These notes report only estimates from a machine-learned model of what the named methods would give, not calculations or measurements. Some random noise has been added.

At the estimated HSE06 level, the binding energy (cost of moving the two defects far apart, all species neutral) for a single Sr atom replacing Ge next to the S-on-Si substitution in SiGe is about 3.0 eV.
The short answer is that the estimated HSE06 complex binding energy (sum of the two neutral formation energies minus that of the neutral pair) for substitutional Mn on the Ga site paired with Ta at an interstitial site at nearest-neighbour distance in zinc-blende GaAs is 2.3 eV.
In the case of interstitial Cr at an interface site in the PtGe2 (CaCl2 type)/Si(001) stack (remark: an idealized interface), the segregation energy (energy change on moving the dopant from inside the semiconductor to its most stable interface site) from estimated r2SCAN is -1.5 eV.
We report the estimated r2SCAN+rVV10 work of separation after relaxation for Nb(110) on rock salt-type MgO(001) with B impurities at 7.1e14 cm⁻² where the two meet (remark: this method failed a lab check: a work of adhesion's change between two substrates) as about 0.9 J/m².
